Predictions of a model fitted to DFT for known or invented materials

[ML-hybrid DFT (HSE06)] In2SiSe in I-42d, Si on In's site (remark: further charges may be stable): (0/1-) CTL above the VBM = 1.3 eV
[ML-hybrid DFT (HSE06)] Hg3GaInSe6 in R3, Hg vacancy (remark: further charges may be stable): (0/1-) CTL above the VBM = 0.5 eV
[ML-hybrid DFT (HSE06)] ordered KMgAs0.5P0.5 in P4mm, substitutional carbon on the phosphorus site (CP) (remark: further charges may be stable): (0/1-) CTL above the VBM = 1.1 eV
[ML-r2SCAN with HSE06 band edges] LiC2O2 in C2/m, substitutional nitrogen on the oxygen site (NO) (remark: further charges may be stable): (0/1-) CTL above the VBM = 2.6 eV